A fitted model's guesses.

At the ML-r2SCAN level, cubic TcTeS (No. 216) (for T = 300 K) shows a four phonon percent of heat carrying phonons scattering of 2.75.
According to ML-r2SCAN, triclinic BaCa$_7$LaMn$_4$Ru (No. 1) has a daylight through a 10 nm film of 38.8 %.
At the ML-r2SCAN level, trigonal SrAlGeH (No. 156) shows a largest longitudinal d of 6.5 pC/N.
At the ML-r2SCAN+rVV10 level, CdSe2O5 (Pbcn) (at 300 K) shows a heat capacity weighted anharmonic linewidth percent of frequency of 4.43.
At the ML-r2SCAN level, monoclinic ordered GeSe$_{0.2}$S$_{0.8}$ (No. 8) shows a vibrational free energy (1000 K) of -415 meV/atom.
According to ML-r2SCAN+rVV10, cubic Sr$_6$In$_2$NF (No. 225) has an elastic constant (C44) of 28.1 GPa.
At the ML-HSE06 level, monoclinic Cd$_3$Si$_2$As$_4$ (No. 15) shows an estimated band gap with spin-orbit coupling of 0.94 eV.
According to ML-r2SCAN, V6Fe3Co4Rh13 (Amm2) has a plasmonic quality −ε1/ε2 at 633 nm of 0.05.